These calculated values have been blurred a little, so none is exact

Within approximate HSE06, the Si_Al substitutional defect in the first coordination shell of a single N vacancy in wurtzite AlN is found to have a binding energy (attraction positive) for Si_Al(-1) + v_N(-2) → Si_Al–v_N(-3) of 3.07 eV. The 1NN complex of the La-on-Hf substitution with one F atom in place of a host O atom in monoclinic HfO2 was studied in approximate HSE06, where its +1/0 level relative to the VBM equals 0.46 eV.